| formula | space group | functional | remark | result |
|---|---|---|---|---|
| amorphous Si54Au46 oxynitride with 50% N | - | ML-r2SCAN | a learned potential made the glass | static dielectric constant 11.1 |
| molybdenum rhodium germanide Mo₁₂RhGe₃ | P4₂/n | ML-r2SCAN | - | predicted band gap 0.00 eV |
| ZrMo₂(111)/trigonal GeO₂(011̄1) interface, fit 2 | - | ML-r2SCAN+rVV10 with HSE06 band edges | this method failed a lab check | electron barrier 0.34 eV |
| C2/c CaGa4O7(20-1) on P63/mmc MoTe2(0001) | - | ML-r2SCAN+rVV10 with HSE06 band edges | - | valence offset (film less substrate) -1.86 eV |